Estimates for ideal, clean interfaces

At the ML-r²SCAN+rVV10 level, ScPd3(111) deposited on As(0001) shows a work of separation of 1.68 J m-2. At the ML-r²SCAN+rVV10 level, PtIn2(110) deposited on Ag(111) shows a work of separation of 1.84 J m-2.